Estimates, from a fitted model

compound | ML-estimated formation enthalpy per atom [eV/atom]
I₂La₂N₆WZr₂ = -1.44
rubidium iron iodide (RbFeI₄) = -0.82
BNdSe₃ (P-1, No. 2) = -1.22